| Compound | Symmetry | Functional | Remark | Result |
|---|---|---|---|---|
| Y (10-10)/monolayer MoSe2 contact | - | ML-r2SCAN+rVV10 | - | unrelaxed W_sep 2.23 J m-2 |
| PdZrTe2 | P3m1 | ML-r2SCAN+rVV10 | - | ΔE_f -0.81 eV per atom |
| Ru (0001)/monolayer α-In2Se3 (octahedral In down) contact | - | ML-r2SCAN+rVV10 with HSE06 band edges | this method failed a lab check | electron injection barrier -0.34 eV |
| orthorhombic V2CoNi6 | Fmmm, no. 69 | ML-r2SCAN meta-GGA | - | α_V/3 at 300 K 10.4 ppm/K |